Rough figures, taken from calculations and perturbed at random

InGaZnO4 [P2/m, monoclinic], gallium–tungsten defect pair (Ga_Zn–W_In), ordered arrangement of the alloy atoms
functional: approximate HSE06
(2+/3+) level relative to the valence band maximum: 2.33 eV